Estimated by a model fitted to DFT

{"compound": "film of Zr2Si (101) [I4/mcm] on Hf2Ge (101) [I4/mcm]", "method": "ML-estimated r2SCAN+rVV10", "work of separation [J m⁻²]": 3.85}
{"compound": "film of YNi2 (111) [Fd-3m] on CaCd2As2 (10-11) [P-3m1]", "method": "ML-estimated r2SCAN+rVV10", "remark": "this method failed a lab check: work of separation", "work of separation [J m⁻²]": 2.13}